- S1 Sr1 [Fm-3m], lanthanum-on-strontium substitution (La_{Sr}), Δμ at the growth limit of lowest defect ΔHf: ML-r²SCAN with HSE06 band edges (remark: further charges may be stable) defect formation energy with EF halfway between the VBM and CBM -1.10 eV
- amorphous aluminum-germanium-antimony-selenium (5 at.% Al, 15 at.% Ge, 55 at.% Sb and 25 at.% Se): ML-r²SCAN+rVV10 (remark: a learned potential made the glass) density (d) 5.53 g/cm³
- BaAu2P4 (011) (Fddd) grown on Li3As (0001) (P63/mmc): ML-r²SCAN+rVV10 with HSE06 band edges valence band offset (BaAu2P4 relative to Li3As) -0.03 eV
- amorphous Al42La31Si17Ta10 oxide: an ML model of a learned potential mass per unit volume 4.66 g/cm³